Machine-learning estimates for real and hypothetical materials (not calculations).

| crystal | theory | remark | zero-frequency dielectric constant |
|---|---|---|---|
| amorphous Hf65Zr26La9 oxynitride with 7% N | ML-DFT-r2SCAN | a learned potential made the glass | 21.8 |
| amorphous Ge23Te72Sb5 | ML-DFT-r2SCAN | a learned potential made the glass | 30.3 |
| amorphous Al95Zr5 oxynitride with 12% N | ML-DFT-r2SCAN | a learned potential made the glass | 9.4 |
| amorphous Te89Ta11 oxide | ML-DFT-r2SCAN | a learned potential made the glass | 24.4 |